* Bi2CrS4 [Pm], (100) surface: ML-DFT (r2SCAN) work function φ 4.5 eV
* Y4AlN3(10-12) surface [P63/mmc]: ML-r2SCAN+rVV10 work function φ 2.9 eV
* Mg3Nb3ZnAg4(110) surface [I4/mmm]: ML-DFT-LDA work function φ 4.4 eV
* Sc15IrC8(0001) surface [P3m1]: ML-DFT (r2SCAN) work function φ 3.9 eV
* Ca2Ag2Al [Immm], (101) surface: ML-DFT (r2SCAN) work function φ 2.8 eV
* A15 V3Al(310) surface: ML-DFT (r2SCAN) work function φ 4.1 eV
* Cr2TcMo2(114) surface [I-4]: ML-DFT (r2SCAN) work function φ 4.3 eV
* tantalum disulphide(10-10) surface [P63/mmc]: ML-r2SCAN+rVV10 work function φ 5.8 eV